However they are worded, all statements below give machine-learned estimates of the named method's results, not calculations or measurements. Some random noise has been added.

The value we adopt for the ML-estimated HSE06 hybrid DFT binding energy (positive if they attract) (between neutral defects) of a nickel interstitial next to a sulfur interstitial (Ni_i–S_i) in cubic In2O3 is 2.2 eV.
The ML-estimated r2SCAN+rVV10 prediction for the impurity-modified work of separation of the TiN(001)/Si-terminated V$_3$Si(111) stack with an amount of manganese equivalent to 0.35 ML between the layers (remark: this method has passed no lab check, and failed one on pairs that react) is about 2.8 J/m^2.
Turning to a Se monovacancy next to substitutional C on the Zn site in cubic ZnSe, the ML-estimated HSE06 hybrid DFT E_b (neutral defects, > 0 is attractive) amounts to about 1.91 eV.
If you need the segregation energy for the molybdenum interstitial at the plane of contact between Sn and Si(001) (remark: an idealized interface), ML-estimated r2SCAN meta-GGA gives -1.60 eV.
The ML-estimated r2SCAN meta-GGA result for the relaxed film-substrate work of separation of Cu(111)/N-terminated tungsten carbide-type TaN(10$\bar{1}$2) with 7.8e14 atoms/cm² of carbon between film and substrate (remark: not checked against measurements) is 1.9 J/m^2.
Question: For an extra sodium atom between lattice sites where Cd meets Si(110) (remark: an idealized interface), what is the bulk-to-interface segregation energy in ML-estimated r2SCAN meta-GGA? Answer: about -2.0 eV.
The value we adopt for the ML-estimated HSE06 hybrid DFT binding energy (separated minus paired, all defects neutral) of substitutional germanium on the W site immediately neighbouring the hafnium adatom in WS$_2$ monolayer is about 3.01 eV.
Question: For Bi(0001) in contact with YB$_6$(111) across an interface containing sulfur at 0.43 monolayer coverage (remark: not checked against measurements), what is the impurity-modified work of separation in ML-estimated r2SCAN meta-GGA? Answer: 0.1 J/m^2.
The ML-estimated HSE06 hybrid DFT data give the pair binding energy (energy released on pairing) for neutral pair from neutral constituents for a nearest-neighbor Pt_i–H_N pair in zinc-blende boron nitride as about 10.94 eV.
For a system consisting of Ca-terminated CaSnO$_3$(010) covered first with a sheet density of 1.2e15 magnesium atoms per cm² and then with Ag(111) (remark: this method failed a lab check: a work of adhesion's change between two substrates), the ML-estimated r2SCAN+rVV10 impurity-modified work of separation is 1.7 J/m^2.
For Ag(001) deposited over sulfur at an areal density of 2.6 nm^-2 on VC(001) (remark: not checked against measurements), we find the ML-estimated r2SCAN meta-GGA relaxed separation work (lower of the values for leaving the impurity on the film or on the substrate) to be 0.13 J/m^2.
For the binding energy of the complex (> 0 is attractive) for neutral defects for an Al–Cl defect pair (Al_{i}–Cl_{As}) in AlAs, the ML-estimated HSE06 hybrid DFT value is 0.6 eV.
Method: ML-estimated r2SCAN meta-GGA; property: bulk-to-interface transfer energy (dopant energy at the best interface site minus that in the semiconductor); structure: substitutional carbon at the interface that SiGe(110) forms with Ba (remark: an idealized interface); value: -0.6 eV.
For the E_b (positive if bound) for neutral pair from neutral constituents of Se_Si-Ag_Ge in zinc blende Si0.5Ge0.5 (ordered alloy), ML-estimated HSE06 hybrid DFT yields 2.13 eV.
For zinc at an interstitial site at the buried interface of Zr$_3$Si$_2$-covered Ge(110) (remark: an idealized interface), the dopant segregation energy expected from ML-estimated r2SCAN meta-GGA is -2.0 eV.
The entry for Si containing an extra niobium atom between lattice sites attached to the vacancy-centred Al3V cluster records the ML-estimated HSE06 hybrid DFT trapping energy (energy released when the neutral cluster binds one more neutral interstitial) as 2.32 eV.
For the binding energy (isolated defects minus complex) for neutral defects of the Bi_Se-Co_W associate in 2H-WSe2, ML-estimated HSE06 hybrid DFT yields 0.7 eV.
As for interstitial O next to interstitial W in wurtzite BeO (P63mc), the binding energy Eb for neutral defects (isolated defects minus complex) with ML-estimated HSE06 hybrid DFT comes out at about 5.66 eV.
